Estimates, from a fitted model

It is well established that the ML-estimated bandgap of SrNbNS₂ is 0.8 electronvolts.